At the ML-r²SCAN+rVV10 level, the palladium iridium fluoride PdIr2F12 [P-1, #2] (remark: without LO-TO splitting) shows a top optical phonon of 689 cm⁻¹. According to ML-r2SCAN, Ti2Co [I4/mcm] (remark: without LO-TO splitting) has a top optical phonon of 301 cm⁻¹. At the ML-r²SCAN+rVV10 level, RbGeCl3 (rubidium germanium trichloride) [P4_1, #76] (remark: without LO-TO splitting) shows a top optical phonon of 307 cm⁻¹. According to ML-r2SCAN, the cadmium zinc telluride Cd2ZnTe3 [Cc, #9] (remark: without LO-TO splitting) has a top optical phonon of 174 cm⁻¹.